At the ML-r2SCAN+rVV10 with HSE06 band edges level, a TiSb2(110) [I4/mcm] contact on MgB7(011) [Imma] (remark: this method failed a lab check) shows an n-SBH of 1.09 eV. At the ML-r2SCAN+rVV10 with HSE06 band edges level, a V3B4(001) [Immm] contact on La2SiO5(010) [P2_1/c] (remark: this method failed a lab check) shows an n-SBH of 1.71 eV. According to ML-r2SCAN+rVV10 with HSE06 band edges, a Zr5Al3C(10-10) [P6_3/mcm] contact on BaAl2O4(0001) [P6_322] (remark: this method failed a lab check) has an n-SBH of 0.95 eV. At the ML-r2SCAN+rVV10 with HSE06 band edges level, a Mo2C(010) [Pbcn] contact on CdSnP2(110) [I-42d] (remark: this method failed a lab check) shows an n-SBH of 0.41 eV.